Rough figures, taken from calculations and perturbed at random

zinc-blende GaP (F-43m), Cd on Ga's site next to S on P's site | approximate HSE06 hybrid DFT | complex binding energy for Fermi level in the middle of the gap (energy released on pairing): 0.55 eV
tetragonal SrTiO3 (I4/mcm), Al on Ti's site next to a vacancy of O | approximate HSE06 hybrid DFT (remark: sensitive to the host's soft mode; the perfect host can distort, which the reference lacks) | complex binding energy for Fermi level in the middle of the gap (energy released on pairing): 0 eV
zinc-blende GaAs (F-43m), Mg on Ga's site next to Zn on Ga's site | approximate HSE06 hybrid DFT (remark: Mg_Ga–Zn_Ga(-1) may not be converged) | complex binding energy for Mg$_\text{Ga}^{-1}$ + Zn$_\text{Ga}^{-1}$ + h⁺ -> (Mg$_\text{Ga}$-Zn$_\text{Ga}$)$^{-1}$ (energy released on pairing): 0.26 eV
tungstenite (WS$_2$) (P6$_3$/mmc), N atom occupying a S lattice site paired with a Nb atom occupying a W lattice site (NS–NbW) | approximate HSE06 hybrid DFT | complex binding energy for Fermi level in the middle of the gap (energy released on pairing): -0.45 eV
HfZrO4 (Pc), Al on Hf's site next to W on Hf's site, an ordered alloy | approximate HSE06 hybrid DFT | complex binding energy for Fermi level in the middle of the gap (energy released on pairing): 0.59 eV
diamond cubic Si, substitutional C atom paired with interstitial Cu (C$_\text{Si}$–Cu$_\text{i}$) | approximate HSE06 hybrid DFT | complex binding energy for Fermi level at the valence band maximum (energy released on pairing): -0.19 eV
α-quartz SiO2 (P3221), S on O's site next to interstitial O | approximate HSE06 hybrid DFT | complex binding energy for neutral pair from neutral constituents (energy released on pairing): 3.11 eV
monoclinic HfO$_2$ (P2$_1$/c), La atom occupying a Hf lattice site paired with a S atom occupying an O lattice site (LaHf–SO) | approximate HSE06 hybrid DFT (remark: the host may rearrange around La_Hf–S_O(+3); a level of La_Hf–S_O may be missing) | complex binding energy for La$_\text{Hf}^{-1}$ + S$_\text{O}^{+4}$ -> (La$_\text{Hf}$-S$_\text{O}$)$^{+3}$ (energy released on pairing): 1.94 eV
4H-SiC (P6$_3$mc), B atom occupying a Si lattice site paired with a C antisite on the Si site (BSi–CSi) | approximate HSE06 hybrid DFT | complex binding energy for B$_\text{Si}^{0}$ + C$_\text{Si}^{0}$ + h⁺ -> (B$_\text{Si}$-C$_\text{Si}$)$^{+1}$ (energy released on pairing): 0.81 eV
hafnon (HfSiO$_4$), La atom occupying a Hf lattice site paired with a N atom occupying an O lattice site (LaHf–NO) | approximate HSE06 hybrid DFT (remark: La_Hf–N_O(+4) may not be converged; the host may rearrange around La_Hf–N_O(+4); N_O(+5) may not be converged; the host may rearrange around N_O(+5)) | complex binding energy for Fermi level at the valence band maximum (energy released on pairing): 0.61 eV
cubic Y$_2$O$_3$ (Ia-3), Ge atom occupying an Y lattice site paired with a Hf atom occupying an Y lattice site (GeY–HfY) | approximate HSE06 hybrid DFT | complex binding energy for Ge$_\text{Y}^{-1}$ + Hf$_\text{Y}^{+1}$ -> (Ge$_\text{Y}$-Hf$_\text{Y}$)$^{0}$ (energy released on pairing): 0.1 eV
beta-Ga2O3 (C2/m), F on O's site next to a vacancy of Ga | approximate HSE06 hybrid DFT (remark: v_Ga can rearrange into a lower defect) | complex binding energy for Fermi level at the conduction band minimum (energy released on pairing): 1.75 eV
CaF2 (Fm-3m), O on F's site next to Y on Ca's site | approximate HSE06 hybrid DFT | complex binding energy for O$_\text{F}^{-1}$ + Y$_\text{Ca}^{+1}$ -> (O$_\text{F}$-Y$_\text{Ca}$)$^{0}$ (energy released on pairing): 1.01 eV
A-La$_2$O$_3$, Zr atom occupying a La lattice site paired with interstitial H (Zr$_\text{La}$–H$_\text{i}$) | approximate HSE06 hybrid DFT (remark: a level of Zr_La(0) may be missing) | complex binding energy for neutral pair from neutral constituents (energy released on pairing): 3.19 eV
wurtzite GaN, C atom occupying a Ga lattice site paired with a Mn atom occupying a Ga lattice site (CGa–MnGa) | approximate HSE06 hybrid DFT | complex binding energy for neutral pair from neutral constituents (energy released on pairing): 3.11 eV
cubic diamond (C), substitutional P atom paired with a substitutional P atom (PC–PC) | approximate HSE06 hybrid DFT | complex binding energy for P$_\text{C}^{+1}$ + P$_\text{C}^{+1}$ -> (P$_\text{C}$-P$_\text{C}$)$^{+2}$ (energy released on pairing): -2.54 eV
anatase TiO$_2$, Y atom occupying a Ti lattice site paired with interstitial H (Y$_\text{Ti}$–H$_\text{i}$) | approximate HSE06 hybrid DFT | complex binding energy for neutral pair from neutral constituents (energy released on pairing): 2.32 eV
bixbyite In$_2$O$_3$, Sn atom occupying an In lattice site paired with a Ti atom occupying an In lattice site (SnIn–TiIn) | approximate HSE06 hybrid DFT | complex binding energy for Sn$_\text{In}^{+1}$ + Ti$_\text{In}^{+1}$ -> (Sn$_\text{In}$-Ti$_\text{In}$)$^{+2}$ (energy released on pairing): -0.22 eV
zinc-blende Si$_{0.5}$Ge$_{0.5}$ (F-43m), B atom occupying a Ge lattice site paired with a Sn atom occupying a Ge lattice site (BGe–SnGe), an ordered alloy | approximate HSE06 hybrid DFT (remark: B_Ge–Sn_Ge(-1) can rearrange into a lower defect; Sn_Ge(0) can rearrange into a lower defect) | complex binding energy for B$_\text{Ge}^{-1}$ + Sn$_\text{Ge}^{0}$ -> (B$_\text{Ge}$-Sn$_\text{Ge}$)$^{-1}$ (energy released on pairing): 0.2 eV
InGaZnO$_4$ (P2/m), Ga antisite on the Zn site paired with an In vacancy (GaZn–VIn), an ordered alloy | approximate HSE06 hybrid DFT (remark: Ga_Zn–v_In(0) can rearrange into a lower defect; Ga_Zn–v_In can rearrange into a lower defect; the host may rearrange around v_In(0)) | complex binding energy for neutral pair from neutral constituents (energy released on pairing): 1.68 eV
beta-Si$_3$N$_4$ (P6$_3$/m), O atom occupying a N lattice site paired with interstitial O (O$_\text{N}$–O$_\text{i}$) | approximate HSE06 hybrid DFT | complex binding energy for O$_\text{N}^{+1}$ + O$_\text{i}^{-1}$ -> (O$_\text{N}$-O$_\text{i}$)$^{0}$ (energy released on pairing): 2.68 eV
h-BN (P63/mmc), B on N's site next to C on N's site | approximate HSE06 hybrid DFT | complex binding energy for neutral pair from neutral constituents (energy released on pairing): 0.79 eV
wurtzite ZnO (P63mc), Na on Zn's site next to S on O's site | approximate HSE06 hybrid DFT (remark: a level of Na_Zn may be missing) | complex binding energy for neutral pair from neutral constituents (energy released on pairing): -0.04 eV
corundum (Al$_2$O$_3$), interstitial H paired with an O interstitial (H$_\text{i}$–O$_\text{i}$) | approximate HSE06 hybrid DFT (remark: the host may rearrange around H_i–O_i(+3); the host may rearrange around O_i(+2)) | complex binding energy for H$_\text{i}^{+1}$ + O$_\text{i}^{+2}$ -> (H$_\text{i}$-O$_\text{i}$)$^{+3}$ (energy released on pairing): 0.02 eV
m-ZrO$_2$, Al atom occupying a Zr lattice site paired with a C atom occupying an O lattice site (AlZr–CO) | approximate HSE06 hybrid DFT (remark: the host may rearrange around C_O(+4)) | complex binding energy for Al$_\text{Zr}^{-1}$ + C$_\text{O}^{+4}$ -> (Al$_\text{Zr}$-C$_\text{O}$)$^{+3}$ (energy released on pairing): 3.18 eV
Ge-I, substitutional Al atom paired with a substitutional Ga atom (AlGe–GaGe) | approximate HSE06 hybrid DFT (remark: Al_Ge–Ga_Ge(0) may not be converged) | complex binding energy for neutral pair from neutral constituents (energy released on pairing): -0.43 eV
wurtzite AlN (P6$_3$mc), Li atom occupying an Al lattice site paired with an Y atom occupying an Al lattice site (LiAl–YAl) | approximate HSE06 hybrid DFT | complex binding energy for neutral pair from neutral constituents (energy released on pairing): 0.09 eV